Properties predicted by machine learning for real and hypothetical materials (not first-principles results).

TiAl(101)/Pb-terminated tetragonal perovskite-type PbTiO3(100) by ML-r2SCAN+rVV10 with HSE06 band edges → n-type barrier height 0.59 eV
Mo(110)/sinoite-type Si2N2O(110) by ML-r2SCAN+rVV10 with HSE06 band edges → n-type barrier height 3.81 eV
Cu3Au(111)/rhombohedral trifluoride-type AlF3(11−20) by ML-r2SCAN+rVV10 with HSE06 band edges → n-type barrier height 1.83 eV
Fe(110) on CaSnO3(001) (orthorhombic perovskite structure) by ML-r2SCAN+rVV10 with HSE06 band edges → n-type barrier height 0.33 eV
Pt(111)/scheelite-type SrMoO4(112) by ML-r2SCAN+rVV10 with HSE06 band edges → n-type barrier height 1.92 eV
Pt(001)/bismite-type Bi2O3(010) by ML-r2SCAN+rVV10 with HSE06 band edges → n-type barrier height 1.69 eV
Pb(001) on CaWO4(001) (scheelite structure) by ML-r2SCAN+rVV10 with HSE06 band edges → n-type barrier height 1.00 eV
Cu(001)/ilmenite-type ZnTiO3(0001) by ML-r2SCAN+rVV10 with HSE06 band edges → n-type barrier height 1.83 eV
Co(0001)/fluorite-type BaF2(111) by ML-r2SCAN+rVV10 with HSE06 band edges → n-type barrier height 3.29 eV
Fe(110)/HfO2(101) (tetragonal zirconia type) by ML-r2SCAN+rVV10 with HSE06 band edges → n-type barrier height 2.25 eV
Na(110)/TiO2-terminated cubic perovskite-type SrTiO3(001) by ML-r2SCAN+rVV10 with HSE06 band edges → n-type barrier height -0.21 eV
Os(0001)/lithium niobate-type LiTaO3(10−10) by ML-r2SCAN+rVV10 with HSE06 band edges → n-type barrier height 1.72 eV
Pt3Sn(111)/wurtzite-type BeO(10−10) by ML-r2SCAN+rVV10 with HSE06 band edges → n-type barrier height 5.75 eV
Sc(0001)/wurtzite-type BeO(11−20) by ML-r2SCAN+rVV10 with HSE06 band edges → n-type barrier height 4.18 eV
In(101) on NaF(001) (rock salt structure) by ML-r2SCAN+rVV10 with HSE06 band edges → n-type barrier height 3.41 eV
CuPd(110)/orthorhombic perovskite-type NaTaO3(010) by ML-r2SCAN+rVV10 with HSE06 band edges → n-type barrier height 0.79 eV
Pb(111)/X1 oxyorthosilicate-type La2SiO5(−101) by ML-r2SCAN+rVV10 with HSE06 band edges → n-type barrier height 2.78 eV
Pt(111) on NaCl(001) (rock salt structure) by ML-r2SCAN+rVV10 with HSE06 band edges → n-type barrier height 3.78 eV
Cd(0001)/fluorite-type SrF2(110) by ML-r2SCAN+rVV10 with HSE06 band edges → n-type barrier height 3.66 eV
Pt(001)/rock salt-type KBr(110) by ML-r2SCAN+rVV10 with HSE06 band edges → n-type barrier height 2.65 eV
Bi(0001) on In2O3(11−20) (corundum structure) by ML-r2SCAN+rVV10 with HSE06 band edges → n-type barrier height -0.42 eV
CuPd(110)/rock salt-type BaO(001) by ML-r2SCAN+rVV10 with HSE06 band edges → n-type barrier height 1.80 eV
Cu(001)/TiO2(001) (anatase type) by ML-r2SCAN+rVV10 with HSE06 band edges → n-type barrier height 0.16 eV
TiN(001)/monoclinic tungsten trioxide-type WO3(001) by ML-r2SCAN+rVV10 with HSE06 band edges → n-type barrier height 0.10 eV